orthorhombic Ba4Mn3O10 [Cmce], migration of the Ba vacancy, ion charge: 2, path: the easiest / ML-HSE06 on a learned potential's paths / migration barrier Em: 1.9 eV
monoclinic Ta3Nb2Ru [C2/m], migration of the Nb vacancy, path: the easiest / ML-r2SCAN on a learned potential's paths / migration barrier Em: 1.4 eV
Mo2Se3S [P-6m2], S migration by the interstitial mechanism, charge: 2, path: the easiest / ML-r2SCAN+rVV10 on a learned potential's paths / migration barrier Em: 0.6 eV
Fe3GeN [Pm-3m], Fe migration by the vacancy mechanism, charge: 2, path: the easiest / ML-HSE06 on a learned potential's paths / migration barrier Em: 1.1 eV
orthorhombic CaMg2Sc2O6 [Cmcm], migration of the Mg vacancy, ion charge: 1, path: the easiest / ML-HSE06 on a learned potential's paths / migration barrier Em: 1.3 eV
rhombohedral Fe6TeO12 [R-3], migration of the Fe vacancy, ion charge: 3, path: the easiest / ML-r2SCAN on a learned potential's paths / migration barrier Em: 1.7 eV
orthorhombic Ba2Zn3Se5 [Cmcm], migration of the Zn vacancy, ion charge: 1, path: the easiest / ML-r2SCAN on a learned potential's paths / migration barrier Em: 1.0 eV
cubic LiCuO2 [Fd-3m], migration of the Cu vacancy, ion charge: 2, path: the easiest / ML-r2SCAN on a learned potential's paths / migration barrier Em: 1.6 eV
monoclinic LaVO4 [C2], migration of the La vacancy, ion charge: 3, path: the easiest / ML-HSE06 on a learned potential's paths / migration barrier Em: 2.2 eV
orthorhombic Cs2K6Ag4Sn3S12 [Fddd], migration of the Ag vacancy, ion charge: 1, path: the easiest / ML-HSE06 on a learned potential's paths / migration barrier Em: 1.0 eV
Sc6ZrN7 [C2/m], N migration by the vacancy mechanism, path: the easiest / ML-r2SCAN on a learned potential's paths / migration barrier Em: 3.7 eV
SrHfSnS5 [P-1], Hf migration by the vacancy mechanism, charge: 2, path: the easiest / ML-HSE06 on a learned potential's paths / migration barrier Em: 1.4 eV